# Machine-learning estimates

compound  symmetry  method  direction-averaged coefficient of linear thermal expansion (CLTE) at room temperature [×10⁻⁶ K⁻¹]
NbLuC₂  No. 166  ML-r2SCAN meta-GGA  7.1